# Values estimated by a neural network

Sr2C (P4/mmm) by ML-r²SCAN => smallest eigenvalue of the unscreened plasma frequency tensor 2.08 eV